A machine-learned model estimated all of the following values to approximate the stated functional; they are not calculations or measurements. Some random noise has been added.

With exchange and correlation described by ML-estimated DFT-r2SCAN, the segregation energy for a single scandium interstitial at the HfRh/Si(111) interface (remark: an idealized interface) is -3.0 eV.
As for substitutional arsenic at the plane of contact between V5Si3 (relaxed from COD 1539602) and Ge(100) (remark: an idealized interface), the best-site segregation energy with ML-estimated DFT-r2SCAN comes out at -1.86 eV.
The best-site segregation energy (interface minus semiconductor interior) for CoAl on Si(100) with a substitutional tellurium atom at the interface (remark: an idealized interface), according to ML-estimated DFT-r2SCAN, is -1.7 eV.
For reference, the ML-estimated DFT-r2SCAN segregation energy (best interface site versus semiconductor bulk, negative values favour pile-up) for substitutional gallium at the junction of YPt2 and Ge(100) (remark: an idealized interface) is about -0.90 eV.
For the bulk-to-interface segregation energy of the Ta_i defect at the Mo (bcc)/Si(110) interface (remark: an idealized interface), ML-estimated DFT-r2SCAN yields about -3.2 eV.
For beryllium on the Si sublattice at the Si(111) face beneath a layer of Cd (remark: an idealized interface), the best-site segregation energy (interface minus semiconductor interior) expected from ML-estimated DFT-r2SCAN is about -0.9 eV.
Evaluating the interface segregation energy for niobium at an interstitial site at the buried interface of HfSi (FeB type)-covered Ge(110) (remark: an idealized interface) with ML-estimated DFT-r2SCAN gives -3.45 eV.
ML-estimated DFT-r2SCAN predicts the segregation energy for HfSi2 (C49) on SiGe(100) with one arsenic atom in place of a host Si atom at the interface (remark: an idealized interface) to be -2.1 eV.
Applied to a single carbon interstitial at the interface between Rh and SiGe(100) (remark: an idealized interface), ML-estimated DFT-r2SCAN gives the segregation energy (best interface site versus semiconductor bulk, negative values favour pile-up) as about -1.43 eV.
The ML-estimated DFT-r2SCAN prediction for the segregation energy per atom (most stable interface position minus a position inside the semiconductor) of interstitial nitrogen at the Si(100) face beneath a layer of ZrAg (remark: an idealized interface) is -2.69 eV.
Estimated segregation energy (negative when the best interface site is more stable than a site inside the semiconductor) for the Al_Ge substitutional defect at the junction of Ta5Si3 and Ge(100) (remark: an idealized interface) (ML-estimated DFT-r2SCAN): -0.81 eV.
Going by ML-estimated DFT-r2SCAN, the segregation energy (energy change on moving the dopant from inside the semiconductor to its most stable interface site) for an extra titanium atom between lattice sites at an interface site in the a-HfO2/Ge(100) stack (remark: an idealized interface; a learned potential made the glass) should be -4.3 eV.
ML-estimated DFT-r2SCAN | Mo (bcc) on SiGe(100) with manganese at an interstitial site at the interface (remark: an idealized interface) | segregation energy per dopant atom | -2.2 eV
The ML-estimated DFT-r2SCAN value of the interface segregation energy (referenced to the dopant inside the semiconductor, negative if the best interface site attracts it) for an extra niobium atom between lattice sites at the interface of Yb (fcc) on Si(100) (remark: an idealized interface) is -1.32 eV.
The entry for the Cl_i defect located at the Si(110)/Cu boundary (remark: an idealized interface) records the ML-estimated DFT-r2SCAN interfacial segregation energy (energy at the preferred interface site, taking the semiconductor interior as zero) as -1.16 eV.
